Estimated by a model fitted to DFT

ML-estimated r2SCAN+rVV10 run on Ta5B6(010) on a Co2Si(101) substrate finished: separation work = 6.12 J m⁻²